Source of all values: a machine-learned model estimating the named method's output, not calculations or measurements. Some random noise has been added.

The table lists the ML-HSE06 pair stabilization energy (energy saved by combining two neutral defects into a neutral complex) for the first-neighbour pair formed by a vacant Se site and a single Sb atom replacing Se in zinc-blende ZnSe as 2.4 eV.
Turning to Zr at a site normally held by Cu next to the Mo interstitial in cuprite Cu2O, the ML-HSE06 binding energy (drop in energy from two distant neutral defects to one neutral pair) amounts to about 1.8 eV.
Density functional theory with ML-HSE06 puts the binding energy (energy released when two neutral defects form a neutral pair) for the 1NN complex of one Cr atom in place of a host Sn atom with interstitial vanadium in SnO2 (P42/mnm) at 3.54 eV.
The ML-HSE06 result for the neutral-pair binding energy of the N_i defect directly beside a single Al atom replacing B in bulk hexagonal BN is 0.88 eV.
Next is the Br-on-C substitution adjacent to an interstitial Ru atom in SiC (F-43m), where ML-HSE06 puts the pairing energy (isolated neutral defects minus neutral pair, positive if bound) at 1.30 eV.
Within the ML-HSE06 approximation, the binding energy for the Bi-on-Ga substitution next to the N interstitial in zinc-blende GaP (remark: all defects neutral) takes the value 1.85 eV.
Entry for a single Mn interstitial paired with a single Fe atom replacing C at nearest-neighbour distance in C (Fd-3m): ML-HSE06 association energy (energy released on pairing, with all species neutral) = about 5.0 eV.
We report the ML-HSE06 binding energy (energy released when two neutral defects form a neutral pair) for an extra vanadium atom between lattice sites adjacent to Nb at a site normally held by Be in wurtzite BeO as about 0.1 eV.
When a complex of substitutional Te on the O site and Si at a site normally held by O at nearest-neighbour separation in bixbyite Y2O3 is treated with ML-HSE06, the defect-pair binding energy (all species neutral, positive for attraction) is 0.4 eV.
Result for B at a site normally held by Ti adjacent to a single Re atom replacing Ti in anatase TiO2, ML-HSE06 level, binding energy (separated minus paired, all defects neutral): 1.7 eV.
Note that the ML-HSE06 pairing energy (isolated neutral defects minus neutral pair, positive if bound) for an interstitial Ag atom and a single Se atom replacing O side by side in GeO2 (P42/mnm) is -0.1 eV.
